hexagonal Hf5Pb3 (P63/mcm, hexagonal), (11-22) slab by ML-r²SCAN+rVV10 → surface energy σ 1.55 J/m2